Estimates from a network trained on simulations for materials that may not exist.

Calculations on LaCdF5 in #15 with ML-DFT-r2SCAN yield a Poisson coefficient of 0.36.